1. orthorhombic MgCuLaS3 (space group #63): ML-r2SCAN predicted band-gap energy 1.52 eV
2. BAs (001) contacted by VH2: ML-r²SCAN with HSE06 band edges (remark: this method failed a lab check) E_c − E_F at the interface 1.10 eV